Formula; Symmetry; Theory; Remark; top zone-centre optical mode [1/cm]
orthorhombic Cu2SeO4; Fddd; ML-r2SCAN+rVV10; without LO-TO splitting; 830